Surrogate-model predictions

Within ML-predicted r2SCAN+rVV10, the R-3m antimony(0001)/Fm-3m ThGe(100) interface is found to have a work of separation of 0.8 J/m². Within ML-predicted r2SCAN+rVV10, Pm-3m CuAu3(110) on Pbca PdSe2(001) (remark: this method failed a lab check: work of separation) is found to have a work of separation of 1.2 J/m². the Cmcm LaRh(010)/F-43m gallium arsenide (110) interface was studied in ML-predicted r2SCAN+rVV10 (remark: this method failed a lab check: work of separation), where its work of separation equals 1.4 J/m². Fd-3m ZrMo2(110) on P42/mnm MoO2(101) was studied in ML-predicted r2SCAN+rVV10, where its work of separation equals 4 J/m². Within ML-predicted r2SCAN+rVV10, a film of cobalt(0001) on 4H-structured silicon carbide (11−20) (remark: this method failed its lab check) is found to have a work of separation of 3.5 J/m². Within ML-predicted r2SCAN+rVV10, the Pm-3m VIr3(100)/Pm-3m YPt3(100) interface is found to have a work of separation of 5.6 J/m². P63/mmc BaNiO3(10-10) on Pnma SnSe(100) was studied in ML-predicted r2SCAN+rVV10, where its work of separation equals 0.4 J/m². Within ML-predicted r2SCAN+rVV10, Cmcm ScGe(010) on Fdd2 Ba3P4(110) (remark: this method failed a lab check: work of separation) is found to have a work of separation of 0.9 J/m². the R-3m arsenic(0001)/Ccce AuSn4(001) interface was studied in ML-predicted r2SCAN+rVV10, where its work of separation equals 0.5 J/m². Within ML-predicted r2SCAN+rVV10, P63/mmc MnSb(10-10) on P63/mmc Hf(0001) is found to have a work of separation of 2.9 J/m². the R-3m cadmium cyanamide (01-12)/P-3m1 SrMg2N2(10-11) interface was studied in ML-predicted r2SCAN+rVV10, where its work of separation equals 0.9 J/m². Within ML-predicted r2SCAN+rVV10, R-3m RbSmS2(0001) on R-3m Sb2Te2Se(0001) is found to have a work of separation of 0.3 J/m². Within ML-predicted r2SCAN+rVV10, the Fm-3m lithium fluoride (100)/Pnma phosphorus pentoxide (100) interface is found to have a work of separation of 0.2 J/m². the Pm-3m VIr3(111)/Pm-3m HoHg(110) interface was studied in ML-predicted r2SCAN+rVV10, where its work of separation equals 3.4 J/m². Fm-3m PbF2(110) on Ama2 Sr2SnS4(010) was studied in ML-predicted r2SCAN+rVV10, where its work of separation equals 0.8 J/m². Within ML-predicted r2SCAN+rVV10, the Fm-3m titanium carbide (100)/P4/mmm Ba2Nb5O9(001) interface is found to have a work of separation of 2.5 J/m². the I4_1md niobium arsenide (103)/Fm-3m lithium telluride (111) interface was studied in ML-predicted r2SCAN+rVV10 (remark: this method failed a lab check: work of separation), where its work of separation equals 0.6 J/m². Within ML-predicted r2SCAN+rVV10, P6/mmm AlB2(0001) on Pna21 ZnSiN2(100) (remark: this method failed a lab check: work of separation) is found to have a work of separation of 2.3 J/m². Within ML-predicted r2SCAN+rVV10, the P2_1/c neodymium disulfide (100)/P6_3mc zinc oxide (10-10) interface is found to have a work of separation of 1 J/m². P63/mcm Hf5Ge3(10-10) on P63/mcm Zr5Ge3(10-10) was studied in ML-predicted r2SCAN+rVV10, where its work of separation equals 4.6 J/m². the R-3m RbTbS2(10-14)/Pnma dicalcium silicate (010) interface was studied in ML-predicted r2SCAN+rVV10, where its work of separation equals 0.9 J/m². I4/mmm K2MgH4(001) on Fm-3m CaF2(111) was studied in ML-predicted r2SCAN+rVV10, where its work of separation equals 0.2 J/m². the R-3c nickel carbide (11-23)/Fm-3m argon(110) interface was studied in ML-predicted r2SCAN+rVV10 (remark: this method failed a lab check: work of separation), where its work of separation equals 0.2 J/m². the P6_3/mmc magnesium(10-10)/Pnma barium iodide (100) interface was studied in ML-predicted r2SCAN+rVV10 (remark: this method failed a lab check: work of separation), where its work of separation equals 0.3 J/m². the I4/mmm NbPd3(001)/Pm-3m Cu3Au(100) interface was studied in ML-predicted r2SCAN+rVV10, where its work of separation equals 4.7 J/m². the Cmce gallium(100)/Pmmn copper monotelluride (001) interface was studied in ML-predicted r2SCAN+rVV10, where its work of separation equals 0.4 J/m². the P2_1/c Ba3P14(010)/Pm-3m Ca3SnO(110) interface was studied in ML-predicted r2SCAN+rVV10, where its work of separation equals 0.9 J/m². the Pnma IrGe(001)/C2/m Sr2Ru3O10(10-1) interface was studied in ML-predicted r2SCAN+rVV10, where its work of separation equals 2 J/m². R-3m LaCuO2(01-12) on Fdd2 Ba3P4(010) was studied in ML-predicted r2SCAN+rVV10, where its work of separation equals 0.7 J/m². the Fddd titanium disilicide (001)/P6_3/mmc Ti2GaC(0001) interface was studied in ML-predicted r2SCAN+rVV10, where its work of separation equals 4.3 J/m². the Pm-3n tungsten(110)/Fm-3m scandium dodecaboride (110) interface was studied in ML-predicted r2SCAN+rVV10, where its work of separation equals 5.6 J/m². the I4/m Ti5Se4(110)/I-42d cadmium germanium arsenide (110) interface was studied in ML-predicted r2SCAN+rVV10 (remark: this method failed a lab check: work of separation), where its work of separation equals 1 J/m².